Predictions of a model fitted to DFT for possibly hypothetical materials (not simulated directly)

Crystal, Symmetry, Case, Functional, IP [eV]
BaAgP (211) surface, "P2₁3, #198", from the bulk band edges, ML-HSE06, 3.41
Sc₃TaO₇ (001) surface, "Cmcm, #63", from the bulk band edges, ML-r²SCAN, 5.94
Tl₂TiO₅ (101) surface, "Pnma, #62", from the bulk band edges, ML-r²SCAN, 6.74
Sc₂TeO₆ (001) surface, "P4₂/mnm, #136", from the bulk band edges, ML-HSE06, 6.38
ZnTiO₃ (101̄7) surface, "R3̄, #148", from the bulk band edges, ML-r²SCAN, 7.37
Cr₂(MoO₄)₃ (101̄4) surface, "R3̄, #148", from the bulk band edges, ML-r2SCAN+U, 7.67
K3SBr, Pm-3m, "(110) surface, from the bulk band edges", ML-r²SCAN, 2.63
Ba2In2Se5, Ima2, "(101) surface, from the bulk band edges", ML-r²SCAN, 4.86
LiGdI4, I41/a, "(231) surface, from the bulk band edges", ML-r²SCAN, 6.74
CuO (122) surface, "Pmn2₁, #31", from the bulk band edges, ML-r2SCAN+rVV10, 5.44
Hf₂N₂Te (104) surface, "P4₂/mmc, #131", from the bulk band edges, ML-r²SCAN, 4.68
Li16Ta2ON8, R-3, "(10-11) surface, from the bulk band edges", ML-r²SCAN, 3.84
RaMg₂F₆ (101̄0) surface, "P3̄1m, #162", from the bulk band edges, ML-r²SCAN, 8.62
Ba₃IrO₆ (001) surface, "C2/m, #12", from the bulk band edges, ML-r²SCAN, 2.52
AgSbCO₂F₆ (111̄) surface, "P2₁/c, #14", from the bulk band edges, ML-HSE06, 8.73
La₂Te₃ (101̄) surface, "P2₁/m, #11", from the bulk band edges, ML-HSE06, 5.12